Machine-learning estimates, not calculations

crystal  symmetry  case  theory  remark  E(0/-2) − E_VBM [eV]
monoclinic HfO2  P21/c  Lu at a site normally held by Hf directly beside substitutional P on the Hf site  ML-HSE06  shallow levels aren't counted  4.28